Learned estimates of DFT results for real and hypothetical materials (not first-principles results)

Crystal  Theory  Result
orthorhombic NiB(010) on a tetragonal Mo2N(001) substrate  ML-r²SCAN+rVV10  contact potential difference (CPD) 1.42 eV
tetragonal SrHBr(001)/cubic CaF2(110)  ML-r²SCAN+rVV10 with HSE06 band edges  conduction band offset ΔEc (positive if lower in CaF2) -2.58 eV